* Zn4BeO5 (Imm2), (312) surface: ML-r2SCAN ΔE_ads(CO) at the r²SCAN level -0.8 eV